crystal  symmetry  theory  predicted least direct gap with spin-orbit coupling [eV]
monoclinic Cl6KSb  C2/m, monoclinic  ML-DFT-HSE06  3.1
monoclinic AcCeIN2  P21/m, monoclinic  ML-r2SCAN+rVV10  1.6
trigonal mercury zinc sulfide HgZnS2  P3m1, trigonal  ML-r2SCAN+rVV10  0.8
orthorhombic cesium mercury chloride Cs2HgCl4  Pnma, orthorhombic  ML-DFT-HSE06  4.2
BiO2F5  Immm  ML-DFT-HSE06  3.2
trigonal lanthanum copper selenide LaCu3Se3  P-31m, trigonal  ML-DFT-HSE06  2.0
triclinic Ba2Hg2S5Te5Zn  P-1, triclinic  ML-r2SCAN+rVV10  1.0
orthorhombic barium zinc sulfide BaZnS2  Pmn21, orthorhombic  ML-r2SCAN+rVV10  2.0
rhombohedral intermetallic Cs3Ca2AuBi2  R-3m, rhombohedral  ML-DFT-HSE06  1.1
cubic Hg5S6Se4Zn5  P213, cubic  ML-DFT-HSE06  1.3
monoclinic In4Mg6PbS16Sn2  Cc, monoclinic  ML-r2SCAN+rVV10  1.6
monoclinic francium thorium rhenium nitride FrThReN4  P21/m, monoclinic  ML-DFT-HSE06  3.5